Estimated by a model fitted to DFT

When a complex of C replacing a P atom and a Ga atom occupying a P site in zinc-blende InP is calculated with ML-predicted HSE06 (remark: shallow levels aren't counted), the transition level above valence band (+3/+1) is 0.31 eV. We ran ML-estimated HSE06 on the B_Ca-W_Ca pair in cubic CaF2 (remark: shallow levels aren't counted) and found that its transition level above valence band (+1/0) is 6.92 eV. When the Ba_Ga-V_Ga pair with charge -4 in Ga2O3 [C2/m] (β-phase) is calculated with ML-r2SCAN, the hopping barrier for long-range diffusion is 2.42 eV. We ran estimated HSE06 on a nearest-neighbor pair of an Y_Si substitution and In in place of one C atom in 4H-SiC and found that its stabilization energy of the pair in In_C(0) + Y_Si(-1) → In_C–Y_Si(-1) is 0.69 eV. When migration of interstitial P in ZnO [P63mc] (wurtzite, charge +1) is calculated with ML-predicted r2SCAN, the migration barrier is 1.15 eV. When Hf replacing a Si atom paired with P substituting for Si in Si2N2O [Cmc21] is calculated with ML-HSE06, the binding energy for all-neutral constituents is 0.82 eV. We ran ML-HSE06 on Sr on Hf's site next to interstitial Fe in HfO2 [Pca21] (remark: shallow levels aren't counted) and found that its transition level above valence band (-2/-4) is 5.66 eV. We ran ML-HSE06 on the Te_O-Zn_Ga pair in InGaZnO4 [P2/m] (an ordered alloy) and found that its binding energy (positive if they attract) (Te_O(+4) + Zn_Ga(+1) → Te_O–Zn_Ga(+5)) is 2.71 eV. We ran ML-estimated HSE06 on Hf on Al's site next to Mo on Al's site in wurtzite AlN and found that its binding energy (positive if they attract) (Fermi level at the valence band's top) is -1.66 eV. We ran surrogate HSE06 on a complex of an aluminum atom occupying a germanium site and a cobalt atom at an interstitial site in diamond-cubic Ge and found that its binding energy (positive if they attract) (Fermi level at the conduction band's bottom) is 0.5 eV. We ran surrogate r2SCAN on the +1 state of I_O–V_O pair in quartz-type GeO2 and found that its long-range migration barrier is 3.48 eV. We ran ML-predicted HSE06 on a V_C vacancy beside tellurium replacing a carbon atom in diamond and found that its binding energy (attraction positive) for Te_C(0) + v_C(-1) → Te_C–v_C(-1) is 10.73 eV. When a nearest-neighbor pair of a Li_i interstitial and Cd substituting for Al in α-Al2O3 is calculated with ML-estimated HSE06 (remark: shallow levels aren't counted), the transition level above valence band (+1/0) is 0.64 eV. When Ag on La moving with a neighbouring V_La in the -5 charge state in La2O3 (hexagonal) is calculated with ML-r2SCAN, the long-range migration barrier is 1.44 eV. We ran ML-HSE06 on Mg on Sn's site next to a vacancy of O in rutile SnO2 [P42/mnm] and found that its neutral binding energy is 5.06 eV. When diffusing He interstitials in the 0 charge state in zinc-blende ZnTe is calculated with ML-estimated r2SCAN, the hopping barrier for long-range diffusion is 0.71 eV. When a complex of germanium at a gallium site and zirconium replacing a gallium atom in CuAu-type InGaAs2 (an ordered alloy) is calculated with ML-predicted HSE06, the binding energy (positive if they attract) (between neutral defects) is -0.26 eV. When Ca at a site normally held by Si with S on the O sublattice as its nearest neighbour in α-quartz SiO2 is calculated with estimated HSE06, the binding energy when E_F lies at the valence band's top is 5.18 eV. When the 1NN complex of an extra F atom between lattice sites with the Nb-on-In substitution in bixbyite In2O3 is calculated with ML-predicted HSE06 (remark: shallow levels aren't counted), the transition level above valence band (+2/+1) is 0.3 eV. We ran surrogate r2SCAN on Ta hopping via vacancies in TiN [Fm-3m] (rock-salt, on N's site, paired with a vacancy of N) and found that its kinetic barrier to long-range diffusion is 3.82 eV. When N on O's site next to S on O's site in C-type Y2O3 is calculated with ML-HSE06, the binding energy of the +4 complex is 0.95 eV. We ran ML-estimated HSE06 on the first-neighbour pair formed by Sc on the Si sublattice and the C_Hf substitutional defect in hafnon, HfSiO4 and found that its binding energy of the complex formed via C_Hf(+1) + Sc_Si(0) → C_Hf–Sc_Si(+1) is 1.69 eV. When beryllium replacing a gallium atom paired with tantalum on the gallium site in 3C-GaP is calculated with surrogate HSE06, the stabilization energy of the pair in Be_Ga(-1) + Ta_Ga(+1) → Be_Ga–Ta_Ga(0) is 0.41 eV. When Sc on Mg's site next to interstitial N in MgO [Fm-3m] is calculated with ML-HSE06 (remark: shallow levels aren't counted), the +1/0 thermodynamic level (from VBM) is 2.37 eV.